Estimated by a model fitted to DFT

Crystal, Symmetry, Case, Method, Migration barrier [eV]
Cu, Fm-3m, "Cd migration by the vacancy mechanism, fcc, on Cu's site, paired with a vacancy of Cu", surrogate r2SCAN meta-GGA, 0.84
MgO, Fm-3m, "Ag migration by the interstitial mechanism, rock-salt, charge +2", surrogate r2SCAN meta-GGA, 0.92
corundum aluminum oxide, -, "N interstitial migration, q=+1", ML-estimated r2SCAN meta-GGA, 2.71
tetragonal zirconium dioxide, -, "Zr-vacancy-assisted migration of Zr-site Lu, q=-5", ML-r2SCAN meta-GGA, 3.17
wurtzite beryllia, -, "Be-vacancy-assisted migration of Be-site Y, q=-1", estimated r2SCAN meta-GGA, 2.48
wurtzite gallium(III) nitride, -, "Co interstitial migration, q=+3", ML-r2SCAN meta-GGA, 1.99
zinc-blende ZnS, -, "F interstitial migration, q=+1", ML-r2SCAN meta-GGA, 1.43
bixbyite indium(III) oxide, -, "C interstitial migration, q=0", ML-estimated r2SCAN meta-GGA, 2.07
zinc-blende boron nitride, -, "Pd interstitial migration, q=+2", ML-estimated r2SCAN meta-GGA, 2.11
SiC, F-43m, "Cd migration by the vacancy mechanism, 3C, on C's site, paired with a vacancy of C, charge -1", ML-r2SCAN meta-GGA, 5.29
zinc-blende gallium(III) arsenide, -, "Te interstitial migration, q=+1", surrogate HSE06 hybrid DFT, 1.06
zinc-blende indium(III) phosphide, -, "Mn interstitial migration, q=+1", ML-estimated r2SCAN meta-GGA, 0.71
wurtzite zinc(II) oxide, -, "Pt interstitial migration, q=+2", ML-r2SCAN meta-GGA, 1.31
LaAlO3, R-3c, "Sb migration by the interstitial mechanism, rhombohedral, charge -1", estimated r2SCAN meta-GGA, 0.87
rhombohedral lithium tantalate, -, "Si interstitial migration, q=-2", surrogate r2SCAN meta-GGA, 1.05
ordered zinc-blende GaInAs₂, -, "As-vacancy-assisted migration of As-site F, q=+3", surrogate r2SCAN meta-GGA, 2.12
Si, Fd-3m, "Lu migration by the vacancy mechanism, diamond-cubic, on Si's site, paired with a vacancy of Si, charge 0", ML-estimated HSE06 hybrid DFT, 2.73
zinc-blende ZnTe, -, "Ge interstitial migration, q=0", ML-estimated r2SCAN meta-GGA, 0.57
C, Fd-3m, "Pd migration by the interstitial mechanism, diamond-cubic, charge +1", surrogate r2SCAN meta-GGA, 2.57
polar orthorhombic hafnia, -, "Fe interstitial migration, q=+1", ML-predicted r2SCAN meta-GGA, 2.09
tetragonal stannous oxide, -, "Pt interstitial migration, q=+1", ML-predicted r2SCAN meta-GGA, 0.85
YF3, Pnma, "Zr migration by the interstitial mechanism, orthorhombic, charge +4", ML-predicted r2SCAN meta-GGA, 2.24
zinc-blende ZnSe, -, "Fe interstitial migration, q=+3", ML-HSE06 hybrid DFT, 0.8
zinc-blende aluminum arsenide, -, "As-vacancy-assisted migration of As-site N, q=+1", ML-estimated HSE06 hybrid DFT, 2.69